Machine-learning estimates for materials that may not exist (not simulated directly):

formula  space group  theory  remark  predicted band gap [eV]
GaZrN2  P4/mmm  ML-r²SCAN  -  0.00
ZnCd2Tc2I6Cl  C2  ML-r2SCAN+rVV10  -  0.91
Sr3Al2Si3  Pmmm  ML-vdW-DF3-opt2  -  0.00
Ca4TiO5  C2/m  ML-r²SCAN  -  0.24
Sc6MgPd5  Immm  ML-r²SCAN  -  0.00
BaCa2Ga5Au6  P1  ML-r²SCAN  -  0.00
TlSb2I3  C2/m  ML-r2SCAN+rVV10  -  0.70
RaDyB3CO9  P-1  ML-r2SCAN+rVV10  4f levels left out  5.77
Cs2AgBi  Cmcm  ML-r2SCAN+rVV10  -  1.16
Ca2TaFe10MoO20  P21  ML-r²SCAN  -  0.06
MgNiCr3BO8  P21/c  ML-r2SCAN+U  -  2.84
beta-eucryptite (LiAlSiO4)  P6422  ML-r²SCAN  -  5.58
C16H15NO4Se  P-1  ML-r2SCAN+rVV10  -  2.79
K2Ru2USe4  Pmm2  ML-r²SCAN  -  0.00
Sn2Bi2Te2Se3  P-3m1  ML-r2SCAN+rVV10  -  0.31
Gd2Pt4Sn3As  P-4m2  ML-r²SCAN  -  0.00
BeZn7Te16  Imm2  ML-r2SCAN+rVV10  -  0.85
Sr2LaPa2ZnSbO12  Pc  ML-r2SCAN+U  -  3.35
ZrRhZn2  I-4m2  ML-r²SCAN  -  0.00
TaPd6Au5  Pmmm  ML-r²SCAN  -  0.00
NiCoTe4  P2/m  ML-r2SCAN+rVV10  -  0.00
Rb2PuZrSe4  P2/m  ML-r2SCAN+rVV10  -  0.00
LaSnOTe2  P4/nmm  ML-r²SCAN  -  0.00
Ti2ReNi2Ga  Cmcm  ML-r²SCAN  -  0.00